Machine-learning estimates, not calculations

Within estimated r2SCAN+rVV10, I4/mcm Hf2Ge(112) on I4/mmm La2BiO2(103) is found to have a work of separation of 2.02 J/m². tetragonal Cr5B3(112)/orthorhombic Pd3S(110) was studied in estimated r2SCAN+rVV10, where its work of separation equals 3.99 J/m². Within estimated r2SCAN+rVV10, orthorhombic YGe(010)/cubic Ca(110) is found to have a work of separation of 1.46 J/m². Within estimated r2SCAN+rVV10, hexagonal Nb5N6(10-10)/HfO2(001) [Pbca] (remark: this method failed a lab check: work of separation) is found to have a work of separation of 3.61 J/m². pyrite-type PdAs2(100)/rock-salt MgO(100) was studied in estimated r2SCAN+rVV10 (remark: this method failed a lab check: work of separation), where its work of separation equals 0.57 J/m². face-centered cubic Ag(110)/trigonal MgAl2C2(0001) was studied in estimated r2SCAN+rVV10 (remark: this method failed a lab check: work of separation), where its work of separation equals 1.58 J/m². B2 TiTc(110)/cubic PbS(100) was studied in estimated r2SCAN+rVV10 (remark: this method failed a lab check: work of separation), where its work of separation equals 2.85 J/m². Within estimated r2SCAN+rVV10, Mg(0001) bonded to HfN(001) (rock salt type) (remark: this method has passed no lab check, and failed one on pairs that react) is found to have a work of separation of 1.41 J/m². hexagonal Re(10-11)/L21 Co2FeAl(110) was studied in estimated r2SCAN+rVV10, where its work of separation equals 5.27 J/m². Within estimated r2SCAN+rVV10, Be(0001) bonded to MoB(110) (α-MoB type) (remark: this method has passed no lab check, and failed one on pairs that react) is found to have a work of separation of 3.33 J/m². Within estimated r2SCAN+rVV10, P63/mcm Nb5N6(10-10) on Fm-3m SrO(100) (remark: this method failed a lab check: work of separation) is found to have a work of separation of 2.69 J/m². Within estimated r2SCAN+rVV10, P63/mmc RhTe(10-10) on P4/nmm LaOCl(001) (remark: this method failed a lab check: work of separation) is found to have a work of separation of 0.21 J/m². Within estimated r2SCAN+rVV10, NaTl-type LiGa(100)/trigonal Sb2Te(0001) is found to have a work of separation of 0.87 J/m². Within estimated r2SCAN+rVV10, cubic HfB12(111)/B2 TiTc(111) is found to have a work of separation of 5.8 J/m². hexagonal MnAs(10-10)/tetragonal Pd4S(110) was studied in estimated r2SCAN+rVV10, where its work of separation equals 2.54 J/m². Within estimated r2SCAN+rVV10, V(110) bonded to LiGaO2(100) (β-NaFeO2 type) (remark: this method failed a lab check: a work of adhesion's change between two substrates) is found to have a work of separation of 2.8 J/m². Within estimated r2SCAN+rVV10, cubic FeNi3(100)/hexagonal Cr2AlC(0001) is found to have a work of separation of 6.12 J/m². body-centered tetragonal In(101)/cubic K2PtCl6(111) was studied in estimated r2SCAN+rVV10 (remark: this method failed a lab check: work of separation), where its work of separation equals 0.41 J/m². Within estimated r2SCAN+rVV10, monoclinic YTaO4(001)/fluorite ThO2(110) is found to have a work of separation of 1.22 J/m². Within estimated r2SCAN+rVV10, C15 LuIr2(110)/triclinic HfZrO4(001) [baddeleyite (001)] (remark: this method failed a lab check: work of separation) is found to have a work of separation of 2.05 J/m². Within estimated r2SCAN+rVV10, cubic YZn(100)/tetragonal MgF2(101) (remark: this method failed a lab check: work of separation) is found to have a work of separation of 1.08 J/m². P63/mmc Co(0001) on P-3m1 MgO2H2(0001) was studied in estimated r2SCAN+rVV10 (remark: this method failed a lab check: work of separation), where its work of separation equals 0.42 J/m². Within estimated r2SCAN+rVV10, cubic FeCo(110)/perovskite GdScO3(001) (remark: this method failed a lab check: work of separation) is found to have a work of separation of 2.06 J/m². Within estimated r2SCAN+rVV10, cubic PtSn2(111)/rhombohedral PdCoO2(0001) is found to have a work of separation of 3.17 J/m². rock-salt ThP(100)/hexagonal BaAg5(0001) was studied in estimated r2SCAN+rVV10, where its work of separation equals 1.49 J/m². Within estimated r2SCAN+rVV10, hexagonal Sr(10-11)/orthorhombic Rb2P3(111) (remark: this method failed a lab check: work of separation) is found to have a work of separation of 0.77 J/m². Within estimated r2SCAN+rVV10, C49 ZrSi2(021)/cubic Laves phase YNi2(100) is found to have a work of separation of 3.37 J/m². Fe(110) bonded to Sc2Si2O7(110) (thortveitite type) was studied in estimated r2SCAN+rVV10 (remark: this method failed a lab check: a work of adhesion's change between two substrates), where its work of separation equals 1.22 J/m². Within estimated r2SCAN+rVV10, TiSi2(010) [Fddd]/orthorhombic SiSe2(010) (remark: this method failed a lab check: work of separation) is found to have a work of separation of 0.73 J/m². Within estimated r2SCAN+rVV10, I4/mmm TaNi2(001) on P4/mmm Sr2Nb5O9(001) is found to have a work of separation of 1.78 J/m². Within estimated r2SCAN+rVV10, cubic VH2(110)/cubic PbSe(100) (remark: this method failed a lab check: work of separation) is found to have a work of separation of 1.13 J/m². Within estimated r2SCAN+rVV10, rhombohedral RbTmS2(10-11)/skutterudite IrSb3(110) is found to have a work of separation of 1 J/m².